## MoZr/a-HfSiO4, with 2 O/nm² at the interface
ML-r2SCAN results
remark: a learned potential made the glass
unrelaxed W_sep: 2.33 J/m^2

## Rh4 Sc5 Zn1 (P4/mmm)
ML-r2SCAN results
plasma energy: 3.86 eV

## SnO2(110)/Ag(111) interface
ML-r²SCAN+rVV10 results
remark: this method failed a lab check
interfacial work of separation: 1.28 J/m^2

## Cu4 Ru1 Sc3 Sr8 (R3m)
ML-r²SCAN+rVV10 results
enthalpy of formation: -0.02 eV atom⁻¹

## Ge1 Se3 Y4 (Pm-3m), (210) surface
ML-r2SCAN results
electron work function: 2.89 eV

## iron-cobalt-phosphorus metallic glass (45 at.% Fe, 30 at.% Co and 25 at.% P)
ML-r2SCAN results
remark: a learned potential made the glass
density: 7.36 g/cm^3

## In1 Rh2 (Fm-3m), (110) surface
ML-r2SCAN results
surface formation energy: 1.57 J/m^2

## Hg2 O6 V1 Y1 (Fm-3m)
ML-r2SCAN results
effective mass of electrons: 0.42 m_0

## a-GaGeSe8
an ML model of a learned potential results
density: 4.17 g/cm^3

## Pm-3m LiTl(100) on Ia-3 La2O3(110)
ML-r²SCAN+rVV10 with HSE06 band edges results
remark: this method failed a lab check
n-type barrier height: 1.01 eV

## F7 Na3 Pt1 (Cm)
ML-r²SCAN+U results
effective mass of electrons: 4.1 m_0

## Cs1 La1 Te3 Zn1 (Cmcm)
ML-HSE06 results
electronic part of the relative permittivity (εel): 5.70

## ScZrH4 (R-3m)
ML-rev-vdW-DF2 results
enthalpy of formation: -0.68 eV atom⁻¹

## hexagonal Ru(10-11) contact to hexagonal InN(10-10)
ML-r²SCAN+rVV10 with HSE06 band edges results
remark: this method failed a lab check
n-type barrier height: -0.68 eV

## Al0.1875Ga0.8125As0.4375Sb0.5625/In0.6875Al0.3125As0.625P0.375 on In0.9375Ga0.0625Sb(001)
ML-HSE06 with spin–orbit coupling results
remark: this method failed a lab check
conduction band discontinuity ΔEc (positive if higher in In0.6875Al0.3125As0.625P0.375): 0.00 eV

## Al4 Ca1 O8 Sr1 (P21)
ML-r2SCAN results
r2SCAN-BTE orientationally averaged lattice thermal conductivity at 300 K in the isotopically pure limit: 2.54 W/m-K